ML estimates for real and hypothetical materials (not calculations):

amorphous Hf$_{12.4}$Zn$_{11.6}$In$_8$Ga$_8$O$_{60.2}$
functional: ML-r2SCAN+rVV10
remark: a learned potential made the glass
modulus of elasticity: 114 GPa

6H-SiC(000-1)–BaSi interface
functional: ML-r2SCAN with HSE06 band edges
remark: this method failed a lab check
n-type barrier height: 1.7 eV